SbPO4 (space group P21/m), Si on Sb's site, in the growth that favours it most / ML-r2SCAN with HSE06 band edges (remark: further charges may be stable) / formation energy for E$_{F}$ in the middle of the band gap 2.58 eV
bcc Ta(100)/tetragonal Sr$_{3}$Ti$_{2}$O$_{7}$(001) / ML-r2SCAN+rVV10 (remark: this method failed a lab check) / interface separation energy 1.60 J/m^2
PbO(001) with a Ru(0001) overlayer / ML-r2SCAN+rVV10 (remark: this method failed a lab check) / work of interfacial separation per unit area 1.10 J/m^2
Gd6MoO12 (space group C2/c), neutral Mo vacancy, Mo-rich / ML-r²SCAN / formation energy 14.20 eV
CsNb3O8 (space group P21/m), neutral O vacancy, O-rich / ML-r²SCAN / formation energy 5.17 eV
a-Hf$_{0.82}$Si$_{0.12}$Y$_{0.06}$O$_{1.97}$ / ML-r2SCAN+rVV10 (remark: a learned potential made the glass) / modulus of elasticity 138 GPa
Fm-3m KH(100) on P-3m1 Sm2O2S(01-11) / ML-r2SCAN+rVV10 with HSE06 band edges (remark: 4f levels left out) / valence band offset (KH relative to Sm$_{2}$O$_{2}$S) -0.13 eV
cubic YH$_{2}$(111) on top of hexagonal SrP(10-10) / ML-r2SCAN+rVV10 with HSE06 band edges (remark: this method failed a lab check) / Schottky barrier height for electrons 0.11 eV